Approximate values from a learned model for materials that may not exist (not first-principles results)

Calculations on the interface of β-In0.5Al1.5O3 with β-Ga0.5Al1.5O3, pseudomorphic on β-Al1.25Ga0.75O3(−201) with an ML model of a dielectric-dependent hybrid with spin–orbit coupling (remark: this method failed a lab check) yield an E_v(β-Al1.5In0.5O3) - E_v(β-Al1.5Ga0.5O3) of 0.45 eV.

Calculations on AuCNb2 (R3m) with ML-r²SCAN yield a predicted VBM–CBM gap of 0.00 eV.